Machine-learning estimates, not calculations

When Ca$_3$GeO(121) (Imma) covered by Ca$_3$SnO(110) (Pm$\bar{3}$m) is calculated with estimated r2SCAN+rVV10, the work of separation is 2.1 J/m².